# Learned estimates of DFT results for possibly hypothetical materials (not first-principles results)

With ML-HSE06 + spin-orbit coupling, we obtain for the junction between AlGaAs (Al content 18.75%) and Ge on Al0.1875Ga0.8125P(001) (remark: this method failed a lab check) a valence-band edge of Al0.1875Ga0.8125As above that of Ge of -0.75 eV.
With ML-HSE06 + spin-orbit coupling, we obtain for the junction between InGaN (In content 12.5%) and AlN on Al0.1875Ga0.8125N(10−10) (remark: this method failed a lab check) a valence-band edge of In0.125Ga0.875N above that of AlN of 0.90 eV.